# Output of a DFT surrogate for real and hypothetical materials (not first-principles results)

| formula | symmetry | system | functional | remark | result |
|---|---|---|---|---|---|
| germanium/Al$_{0.4375}$Ga$_{0.5625}$As interface on a (001) In$_{0.5}$Ga$_{0.5}$P substrate | - | - | ML-HSE06+SOC | this method failed a lab check | VBO (first layer − the second layer) 0.85 eV |
| YNiSi | Pnma | (001) surface | ML-DFT-r2SCAN | - | vacuum work function 2.72 eV |
| BaPt$_2$Sb$_3$ | P2$_1$/c | - | ML-DFT-HSE06 | - | predicted bandgap energy 0.00 eV |
| Ge5Si11 | P1 | P on Ge's site | ML-DFT-HSE06 | further charges may be stable | (+1/0) CTL above the VBM 1.04 eV |
| CsCr3Se3 | P63/m | Se migration by the interstitial mechanism, path: the easiest | ML-HSE06 on a learned potential's paths | - | migration energy 0.62 eV |
| half-Heusler niobium iron antimonide | - | Nb antisite on the Sb site (Nb$_{\mathrm{Sb}}$) | ML-r²SCAN+rVV10 with HSE06 band edges | further charges may be stable | (+1/0) CTL above the VBM 0.38 eV |
| rubidium germanium iodide (110) with a rhombohedral barium titanate (11$\bar{2}$0) overlayer | - | - | ML-r²SCAN+rVV10 with HSE06 band edges | - | VBO (film − the substrate) -2.77 eV |
| HfGe/3C-SiC(001) | - | - | ML-r²SCAN with HSE06 band edges | this method failed a lab check | Schottky barrier to the conduction band 0.35 eV |
| Li$_3$GaF$_6$ (lithium hexafluorogallate) | P2$_1$/c | Ga antisite on the F site (Ga$_{\mathrm{F}}$) | ML-DFT-HSE06 | further charges may be stable | (+1/0) CTL above the VBM 5.76 eV |
| Zn$_3$TaN$_2$ | Cmcm | neutral N vacancy (V$_{\mathrm{N}}$), N-rich | ML-DFT-r2SCAN | - | defect formation enthalpy ΔH$_f$ 2.16 eV |
| BaCuYTe$_2$Se | Cmcm | at 300 K | ML-r²SCAN+rVV10 | - | lattice contribution to thermal conductivity in the isotopically pure limit 2.23 W m-1 K-1 |
| Si3(BO3)4 | I-43d | interstitial Cu | an ML model of the study of a defect (r²SCAN, against HSE06's band edges) | further charges may be stable | mid-gap defect formation energy in the most favourable chemical-potential limit 2.00 eV |
| germanium barium silicon strontium oxide glass (Ba/(Ge+Ba+Si+Sr) = 0.34, Si/(Ge+Ba+Si+Sr) = 0.19, Sr/(Ge+Ba+Si+Sr) = 0.05) | - | - | ML-r²SCAN+rVV10 | a learned potential made the glass | modulus of elasticity 52.6 GPa |
| GaAs0.3125Sb0.6875/MgS0.25Se0.75 on In0.75Al0.25As(001) | - | - | ML-HSE06+SOC | this method failed a lab check | CBO (second layer − the first layer) 0.51 eV |
| thorium monophosphide (100) deposited on AgScO$_2$(01$\bar{1}$2) | - | - | ML-r²SCAN+rVV10 | this method failed a lab check | work of separation (WoS) 1.48 J/m2 |
| Nb–Sb–Se glass (44 at.% Nb, 37 at.% Sb and 19 at.% Se) | - | - | ML-r²SCAN with HSE06's shift | a learned potential made the glass; this method failed a lab check | predicted optical gap E$_{opt}$ from Tauc extrapolation 1.75 eV |
| CuVS2 | R3m | - | ML-r²SCAN+rVV10 | without LO-TO splitting | maximum zone-center phonon frequency (no LO-TO splitting) 425 cm-1 |
| Rb$_5$CuAs$_2$ | P6$_3$/mmc | - | ML-r²SCAN+rVV10 | - | bulk modulus K 16.9 GPa |
| V$_2$CrCoOs$_2$Al$_2$ | P$\bar{4}$m2 | - | ML-DFT-r2SCAN | - | bulk modulus K 220 GPa |
| amorphous Ge0.7Sc0.3O1.85 on Si | - | - | ML-r²SCAN with hybrid band edges | a learned potential made the glass; this method failed a lab check | conduction band offset (CBO, the insulator minus the semiconductor) 0.77 eV |
| Sr$_2$CdGeP$_4$O$_{15}$ | C2/c | - | ML-PBEsol+U | - | static relative permittivity 9.4 |
| PdSb on ZnO(0001) | - | - | ML-r²SCAN with HSE06 band edges | this method failed a lab check | Schottky barrier to the conduction band -0.25 eV |
| MgIrAsS$_6$ | P$\bar{3}$1c | - | ML-DFT-r2SCAN | - | ΔE$_f$ -0.48 eV/atom |
| AlOs/silica gate stack | - | - | ML-DFT-r2SCAN | a learned potential made the glass; this method failed a lab check | metal gate effective work function 4.02 eV |